Machine-learning estimates for known or invented materials (not first-principles results).

ML-hybrid DFT (HSE06) predicts that W$_3$SnO$_7$ (Cmcm) has a normal-incidence reflectance below the band gap of 0.215.